Surrogate-model predictions

4H-SiC (space group P63mc), interstitial C next to interstitial Li / ML-DFT-HSE06 / binding energy of the complex for C$_{\mathrm{i}}^{+2}$ + Li$_{\mathrm{i}}^{+1}$ → (C$_{\mathrm{i}}$–Li$_{\mathrm{i}}$)$^{+3}$ (positive if bound) -0.57 eV
α-Al2O3 (space group R-3c), Mg on Al's site next to interstitial Li / estimated DFT-HSE06 (remark: shallow levels aren't counted) / (+2/+1) defect level above the top of the valence band 0.06 eV
ferroelectric orthorhombic HfO$_{2}$, iron interstitial complexed with hafnium-site tin / estimated DFT-HSE06 / binding energy of the complex for Fermi level at the host's own trapped hole's level (positive if bound) 0.23 eV
α-quartz SiO$_{2}$, hydrogen interstitial complexed with silicon-site cadmium / ML-DFT-HSE06 / binding energy of the complex for E$_{F}$ at midgap (positive if bound) 3.45 eV
zinc-blende ZnTe, hydrogen interstitial complexed with the chlorine interstitial / estimated DFT-HSE06 / binding energy of the complex for Cl$_{\mathrm{i}}^{-1}$ + H$_{\mathrm{i}}^{+1}$ → (Cl$_{\mathrm{i}}$–H$_{\mathrm{i}}$)$^{0}$ (positive if bound) 0.83 eV
ordered Hf$_{0.5}$Zr$_{0.5}$O$_{2}$ (space group Pc), zirconium-site beryllium complexed with zirconium-site arsenic, long-range-ordered alloy / surrogate DFT-HSE06 / binding energy of the complex for As$_{\mathrm{Zr}}^{-1}$ + Be$_{\mathrm{Zr}}^{-2}$ → (As$_{\mathrm{Zr}}$–Be$_{\mathrm{Zr}}$)$^{-3}$ (positive if bound) 0.24 eV
hexagonal GaN, interstitial nitrogen complexed with nitrogen-site chlorine / estimated DFT-HSE06 / binding energy of the complex for neutral pair from neutral constituents (positive if bound) 1.92 eV
ceria (CeO$_{2}$) (space group Fm$\bar{3}$m), cerium-site tungsten complexed with oxygen-site carbon / ML-DFT-HSE06 / binding energy of the complex for C$_{\mathrm{O}}^{+4}$ + W$_{\mathrm{Ce}}^{+2}$ → (C$_{\mathrm{O}}$–W$_{\mathrm{Ce}}$)$^{+6}$ (positive if bound) 0.15 eV
zinc-blende GaAs, gallium-site molybdenum complexed with gallium-site germanium / ML-estimated DFT-HSE06 / binding energy of the complex for Ge$_{\mathrm{Ga}}^{+1}$ + Mo$_{\mathrm{Ga}}^{0}$ → (Ge$_{\mathrm{Ga}}$–Mo$_{\mathrm{Ga}}$)$^{+1}$ (positive if bound) 0.03 eV
tetragonal SrTiO$_{3}$, titanium-site niobium complexed with strontium-site lithium / estimated DFT-HSE06 / binding energy of the complex for Li$_{\mathrm{Sr}}^{0}$ + Nb$_{\mathrm{Ti}}^{+1}$ + h⁺ → (Li$_{\mathrm{Sr}}$–Nb$_{\mathrm{Ti}}$)$^{+2}$ (positive if bound) 0.11 eV
alpha-SnO (space group P4/nmm), vacancy of O next to interstitial Mn / ML-predicted DFT-HSE06 / binding energy of the complex for V$_{\mathrm{O}}^{+1}$ + Mn$_{\mathrm{i}}^{+2}$ → (V$_{\mathrm{O}}$–Mn$_{\mathrm{i}}$)$^{+3}$ (positive if bound) 0.93 eV
zinc-blende GaP (space group F$\bar{4}$3m), phosphorus vacancy complexed with gallium-site nickel / estimated DFT-HSE06 (remark: shallow levels aren't counted) / (-1/-2) defect level above the top of the valence band 1.61 eV
InGaZnO$_{4}$ (space group P2/m), potassium interstitial complexed with zinc-site boron, long-range-ordered alloy / ML-predicted DFT-HSE06 / binding energy of the complex for B$_{\mathrm{Zn}}^{+1}$ + K$_{\mathrm{i}}^{+1}$ → (B$_{\mathrm{Zn}}$–K$_{\mathrm{i}}$)$^{+2}$ (positive if bound) -0.06 eV
C (space group Fd-3m), Pt on C's site next to Pt on C's site / ML-estimated DFT-HSE06 / binding energy of the complex for Pt$_{\mathrm{C}}^{0}$ + Pt$_{\mathrm{C}}^{+1}$ → (Pt$_{\mathrm{C}}$–Pt$_{\mathrm{C}}$)$^{+1}$ (positive if bound) 3.34 eV
rutile SnO$_{2}$, tin-site tantalum complexed with tin-site lutetium / estimated DFT-HSE06 / binding energy of the complex for neutral pair from neutral constituents (positive if bound) 2.9 eV
wurtzite ZnO (space group P6$_{3}$mc), interstitial cobalt diffusion, charge state +3 / ML-estimated DFT-HSE06 / migration barrier 1.25 eV
baddeleyite (ZrO$_{2}$), nickel interstitial complexed with antisite oxygen on the zirconium sublattice / estimated DFT-HSE06 (remark: shallow levels aren't counted) / (+1/0) defect level above the top of the valence band 2.61 eV
monoclinic Ga$_{2}$O$_{3}$, lithium interstitial complexed with gallium-site molybdenum / surrogate DFT-HSE06 (remark: shallow levels aren't counted) / (+2/+1) defect level above the top of the valence band 2.72 eV
β-Si$_{3}$N$_{4}$ (space group P6$_{3}$/m), interstitial palladium diffusion, charge state +2 / surrogate DFT-r2SCAN / migration barrier 0.48 eV
fluorite CaF$_{2}$, calcium-site tungsten complexed with fluorine-site oxygen / ML-estimated DFT-HSE06 (remark: shallow levels aren't counted) / (+1/0) defect level above the top of the valence band 6.28 eV
Si-I, iron interstitial complexed with the cobalt interstitial / ML-DFT-HSE06 / binding energy of the complex for neutral pair from neutral constituents (positive if bound) 0.34 eV
sinoite (Si$_{2}$N$_{2}$O), potassium interstitial complexed with the hydrogen interstitial / ML-estimated DFT-HSE06 (remark: shallow levels aren't counted) / (+2/0) defect level above the top of the valence band 2.78 eV
anatase (TiO$_{2}$), copper interstitial complexed with titanium-site niobium / ML-estimated DFT-HSE06 (remark: shallow levels aren't counted) / (+4/+3) defect level above the top of the valence band 0.52 eV
bixbyite Sc$_{2}$O$_{3}$ (space group Ia$\bar{3}$), vacancy-assisted diffusion of substitutional sulfur on oxygen sites, charge state +2 / ML-predicted DFT-HSE06 / migration barrier 1.9 eV